Approximate values: calculated results with some random noise added.

Property: impurity energy difference (In₀.₅Al₀.₅As bulk minus In₀.₅Ga₀.₅As bulk); system: Sb substituting for As at the In₀.₅Al₀.₅As/In₀.₅Ga₀.₅As(001) heterointerface (1.44 × 10¹⁴ atoms per square centimeter); approximate HSE06 value: 0.03 eV.
Result for indium substituted for germanium or silicon at the interface of Si₀.₅Ge₀.₅ grown on Si(001) (1.69 × 10¹⁴ atoms per square centimeter) (remark: the alloy is an ordered stand-in), approximate r²SCAN level, ΔE for impurity transfer (bulk Si → bulk Si₀.₅Ge₀.₅): -0.32 eV.
Based on approximate HSE06, the impurity energy difference (In₀.₅Al₀.₅P bulk minus In₀.₅Ga₀.₅P bulk) for an interfacial Mn impurity occupying the Al, Ga or In site in the In₀.₅Al₀.₅P-on-In₀.₅Ga₀.₅P(001) heterostructure (1.55 × 10¹⁴ atoms per square centimeter) is estimated at 0.06 eV.
Approximate HSE06 | B replacing Ge or Si at the interface between Ge and the Si(110) substrate (1.59 × 10¹⁴ atoms per square centimeter) | partition energy ΔE_part (in Ge relative to in Si) | about -0.50 eV
The short answer is that the approximate r²SCAN impurity energy difference (In₀.₂₅Ga₀.₇₅As bulk minus GaAs bulk) for B_Ga or B_In at the In₀.₂₅Ga₀.₇₅As/GaAs(001) interface (1.56 × 10¹⁴ atoms per square centimeter) is -0.1 eV.
The predicted impurity energy difference (In₀.₅Al₀.₅As bulk minus In₀.₅Ga₀.₅As bulk) for Cl_i at the In₀.₅Al₀.₅As/In₀.₅Ga₀.₅As(001) heterointerface (1.44 × 10¹⁴ atoms per square centimeter), using approximate r²SCAN, is -0.16 eV.
As for Si_Al or Si_Ga at the Al₀.₂₅Ga₀.₇₅As/GaAs(001) interface (1.56 × 10¹⁴ atoms per square centimeter), the impurity energy difference (Al₀.₂₅Ga₀.₇₅As bulk minus GaAs bulk) with approximate r²SCAN comes out at about -0.12 eV.
For the impurity energy difference (Al₀.₂₅Ga₀.₇₅As bulk minus GaAs bulk) for Si in place of Al or Ga at the interface of Al0.25Ga0.75As on GaAs(001) (1.56×10¹⁴ per cm²), the approximate HSE06 value is 0.00 eV.
For the ΔE for impurity transfer (bulk Ge → bulk Si₀.₅Ge₀.₅) of S substituting for Ge or Si at the interface between Si₀.₅Ge₀.₅ and the Ge(001) substrate (1.55 × 10¹⁴ atoms per square centimeter) (remark: the alloy is an ordered stand-in), approximate r²SCAN yields -0.39 eV.
Within approximate HSE06, the energy of transfer from bulk Si₀.₂₅Ge₀.₇₅ to bulk germanium for Zn in place of Ge or Si at the interface of Ge on Si0.25Ge0.75(001) (1.59×10¹⁴ per cm²) (remark: the alloy is an ordered stand-in) comes to about -0.18 eV.
Method: approximate HSE06; property: ΔE for impurity transfer (bulk Si → bulk Si₀.₅Ge₀.₅); structure: magnesium substituted for germanium or silicon at the interface of Si₀.₅Ge₀.₅ grown on Si(001) (1.69 × 10¹⁴ atoms per square centimeter) (remark: the alloy is an ordered stand-in); value: about -0.56 eV.
